Estimated by a model fitted to DFT

[ML-HSE06] rutile (TiO2), C-on-O substitution in the first coordination shell of N at a site normally held by O (remark: shallow levels aren't counted): depth of the +5/+3 level below the CBM = 1.31 eV
[ML-estimated HSE] wurtzite gallium mononitride, vanadium interstitial defect paired with yttrium on the gallium site: Eb for (Y_Ga-vanadium_i)• from Y_Ga× + vanadium_i• (energy released on pairing) = 0.33 eV
[ML-DFT-r2SCAN] Y3Al5O12 [Ia-3d], vanadium migration by the interstitial mechanism, garnet, charge +2: migration barrier = 1.16 eV
[ML-predicted HSE06] theta-Al2O3, Hf substituting for Al as a nearest neighbour of Sn on the Al sublattice: association energy for Hf_Al(+1) + Sn_Al(+1) → Hf_Al–Sn_Al(+2) = -0.51 eV
[estimated HSE] 4H-SiC, Bi dopant on a Si site adjacent to a vanadium dopant on a Si site (remark: shallow levels aren't counted): (0/−2) CTL above the VBM = 2.76 eV
[estimated HSE06] Hf0.5Zr0.5O2 in hafnia's polar orthorhombic form, with Hf and Zr in alternate (001) planes, complex of a phosphorus atom occupying a hafnium site and tantalum replacing a zirconium atom (remark: shallow levels aren't counted): -1/-2 charge-state transition energy above the VBM = 4.83 eV
[ML-estimated HSE06] beta-Ga2O3, substitutional Ta impurity at the Ga site complexed with vanadium at an interstitial site (remark: shallow levels aren't counted): E(+3/+2) - E_VBM = 2.8 eV
[ML-predicted HSE06] monoclinic ZrO2, first-neighbour pair formed by one Y atom in place of a host Zr atom and the Zr vacancy (remark: shallow levels aren't counted): energy of the -3/-5 transition above the valence band top = 2.29 eV
[estimated HSE06] AlN, interstitial Ar atoms [0], wurtzite: migration barrier = 0.89 eV
[ML-estimated HSE06] hexagonal La2O3, Sc replacing a La atom beside N replacing an O atom: binding energy (attraction positive) for N_O(-1) + Sc_La(0) → N_O–Sc_La(-1) = 0.13 eV
[ML-HSE06] zircon-type HfSiO4, antimony atom occupying a silicon site beside antimony replacing a hafnium atom: binding energy of the complex formed via Sb_Hf(-1) + Sb_Si(-1) → Sb_Hf–Sb_Si(-2) = 0.37 eV
[ML-estimated HSE06] diamond cubic Si, Bi on the Si sublattice in the first coordination shell of the Li interstitial: fixed-charge binding energy (q = +2) = -0.36 eV
[estimated HSE06] monoclinic HfO2, nearest-neighbour pair of Na at an interstitial site and the Fe_Hf substitutional defect: pair binding energy for a Fermi level at mid-gap = 0.71 eV
[estimated HSE06] rutile GeO2, single Lu atom replacing Ge in the first coordination shell of a single Ni interstitial: binding energy (positive if they attract) (Lu_Ge(-1) + Ni_i(+1) → Lu_Ge–Ni_i(0)) = 0.65 eV
[ML-predicted HSE06] β-Si3N4, C_Si substitutional defect as a nearest neighbour of the Be interstitial: complex binding energy, C_Si(-2) + Be_i(-1) → C_Si–Be_i(-3) = 3.82 eV
[ML-HSE06] zinc-blende InP, single Na atom replacing In adjacent to a single P atom replacing In: energy lowering upon pairing, Na_In(-2) + P_In(+2) → Na_In–P_In(0) = 1.38 eV